Calculated results with some random noise added

At the approximate HSE06 level, Mg on Al's site next to Zn on Al's site in wurtzite AlN (space group P63mc) shows a defect-pair binding energy for Mg_Al(0) + Zn_Al(+1) → Mg_Al–Zn_Al(+1) of 0.18 eV.

According to approximate HSE06, Mg on Zr's site next to Nb on Zr's site in monoclinic ZrO2 (space group P21/c) (remark: the host may rearrange around Mg_Zr–Nb_Zr(+1)) has an energy of the +1/-1 transition above the valence band top of 1.18 eV.

According to approximate HSE06, the V_Al defect paired with one Ge atom in place of a host Al atom at nearest-neighbour distance in corundum (Al2O3) (remark: Ge_Al–v_Al can rearrange into a lower defect; v_Al can rearrange into a lower defect) has a binding energy associated with Ge_Al(+1) + v_Al(-2) → Ge_Al–v_Al(-1) of 1.66 eV.

According to approximate HSE06, the 1NN complex of F occupying one O site with the Sr_Hf substitutional defect in HfO2 (space group Pca21) has an energy released by the reaction F_O(-1) + Sr_Hf(-2) → F_O–Sr_Hf(-3) of 0.24 eV.

At the approximate HSE06 level, interstitial O next to interstitial O in cubic Y2O3 shows a binding energy (positive if they attract) (Fermi level at mid-gap) of -1.38 eV.

At the approximate HSE06 level, S substituting for O and substitutional Mg on the Si site on neighbouring sites in quartz (SiO2) (space group P3221) shows a fixed-charge binding energy (q = -2) of 0.82 eV.

At the approximate HSE06 level, the Mg_Hf-Sc_Hf complex in HfZrO4 (space group Pc) (an ordered alloy) (remark: the host may rearrange around Mg_Hf–Sc_Hf(+2); the host may rearrange around Mg_Hf(+1); a lower state of Mg_Hf(+1) may be missing; the host may rearrange around Sc_Hf(+1)) shows a binding energy of the pair in charge state +2 of 1.12 eV.

According to approximate HSE06, B on Si's site next to Mg on Si's site in β-Si3N4 has a neutral binding energy of 0.79 eV.

According to approximate HSE06, a single Bi atom replacing Si and the S-on-Si substitution on neighbouring sites in diamond cubic Si (space group Fd-3m) has a binding energy (positive if they attract) (Bi_Si(+1) + S_Si(0) → Bi_Si–S_Si(+1)) of 1.56 eV.

At the approximate HSE06 level, the nearest-neighbour pair of the Al_Ga substitutional defect and one Be atom in an interstitial position in wurtzite GaN (space group P63mc) shows a neutral binding energy of -0.2 eV.

According to approximate HSE06, a vacancy on the Si sublattice with substitutional P on the Si site as its nearest neighbour in hafnon, HfSiO4 (remark: P_Si–v_Si(-3) may not be converged; P_Si–v_Si can rearrange into a lower defect) has a transition level below conduction band (0/-3) of 4.99 eV.

According to approximate HSE06, the H_i-H_i pair in 4H-SiC has a 0/-2 level, VBM-referenced of 2.71 eV.